Compound	Symmetry	Theory	Cohesive energy of the solid [eV atom⁻¹]
Li5Ta5Si6	Amm2	ML-r²SCAN	5.1